Surrogate-model predictions

| compound | functional | remark | work of separation [J/m²] |
|---|---|---|---|
| C(0001) (P6_3/mmc) on a Cu2ZnGeS4(110) (I-42m) substrate | ML-r2SCAN+rVV10 | this method failed a lab check: work of separation | 0.2 |
| ScRh3(100) (Pm-3m) on a SnO2(100) (P4_2/mnm) substrate | ML-r2SCAN+rVV10 | this method failed a lab check: work of separation | 3 |
| HfMo2(100) (Fd-3m) on a TbHg(100) (Pm-3m) substrate | ML-r2SCAN+rVV10 | - | 4.1 |
| Sr2Nb2O7(010) (Cmc2_1) on a Si(110) (Fd-3m) substrate | ML-r2SCAN+rVV10 | - | 1.2 |
| Cu(001)/Y-terminated aluminium diboride-structured YB2(11−21) | ML-r2SCAN+rVV10 | this method has passed no lab check, and failed one on pairs that react | 2.7 |
| Ba2Nb5O9(001) (P4/mmm) on a FeRh(110) (Pm-3m) substrate | ML-r2SCAN+rVV10 | - | 2 |
| NiB(110) (Cmcm) on an IrF3(10-14) (R-3c) substrate | ML-r2SCAN+rVV10 | this method failed a lab check: work of separation | 2.7 |
| PbZrO3(011) (Pbam) on a ZnAs(001) (Pbca) substrate | ML-r2SCAN+rVV10 | - | 0.7 |
| Cu3Au(111) on IrO2(100) (rutile structure) | ML-r2SCAN+rVV10 | this method has passed no lab check, and failed one on pairs that react | 2.3 |
| PtSe2(0001) (P-3m1) on a Na2PtO2(001) (Immm) substrate | ML-r2SCAN+rVV10 | this method failed a lab check: work of separation | 0.5 |
| Fm-3m Pd(100) on P21/m HfSe3(001) | ML-r2SCAN+rVV10 | this method failed a lab check: work of separation | 1.7 |
| P-3m1 Pr2O2Se(01-11) on P4/nmm LaOCl(001) | ML-r2SCAN+rVV10 | - | 0.6 |